Approximate values from a learned model for possibly hypothetical materials (not simulated directly).

ML-r²SCAN+rVV10 predicts that TiN (001) in contact with andalusite-type Al2SiO5 (101) (remark: this method failed a lab check) has a contact angle (CA) of 117 degrees.

ML-r²SCAN+rVV10 gives TiN (001) in contact with fluorite-type BaF2 (110) (remark: this method failed a lab check) a contact angle (CA) of 132 degrees.

ML-r²SCAN+rVV10 gives CuPd (110) in contact with MnP-type NiGe (210) (remark: this method failed a lab check) a contact angle (CA) of 62 degrees.

ML-r²SCAN+rVV10 predicts that Au (111) in contact with Ti-terminated Mn5Si3-type Ti5Si3 (10−11) (remark: this method failed a lab check) has a contact angle (CA) of 0 degrees.